Ho2SF4 [C2/m]; ML-r²SCAN (remark: without LO-TO splitting); maximum zone-center phonon frequency (no LO-TO splitting) 486 1/cm